Estimated by a model fitted to DFT

| formula | theory | remark | work of separation [J/m²] |
|---|---|---|---|
| Im-3m Na(110) on Fddd Ag2SeO4(111) | ML-predicted r²SCAN+rVV10 | this method failed a lab check: work of separation | 1.4 |
| TaRu(101) on top of Y2BiO2(101) | ML-predicted r²SCAN+rVV10 | - | 2.3 |